orthorhombic Bi3O16TiV3Zr (F222) / ML-HSE06 / estimated band gap including spin-orbit coupling 3.5 eV
NaSr2InI6 (R3) / ML-r2SCAN+rVV10 / estimated band gap including spin-orbit coupling 3.3 eV
hexagonal MnPt3S6 (P-6m2) / ML-r2SCAN / estimated band gap including spin-orbit coupling 0.0 eV
tetragonal Cs3Sc2Zr (P42/mmc) / ML-HSE06 / estimated band gap including spin-orbit coupling 0.2 eV
tetragonal CaCoLa2Y (P4/mmm) / ML-r2SCAN / estimated band gap including spin-orbit coupling 0.0 eV
monoclinic HfPd4Rh (C2/m) / ML-r2SCAN / estimated band gap including spin-orbit coupling 0.0 eV
TlNaSnS3 (C2/m) / ML-HSE06 / estimated band gap including spin-orbit coupling 2.1 eV
monoclinic I6Na2Te (P21/c) / ML-r2SCAN+rVV10 / estimated band gap including spin-orbit coupling 1.6 eV
monoclinic Al6Ca6MoSrTe4 (P2/m) / ML-HSE06 / estimated band gap including spin-orbit coupling 0.1 eV
cubic Ba2Mg10O42Rh12Ru (Im-3) / ML-HSE06 / estimated band gap including spin-orbit coupling 0.4 eV
orthorhombic Hf2LiN4Y (Cmcm) / ML-HSE06 / estimated band gap including spin-orbit coupling 1.0 eV
orthorhombic AgMnRhS4 (Imma) / ML-r2SCAN / estimated band gap including spin-orbit coupling 0.2 eV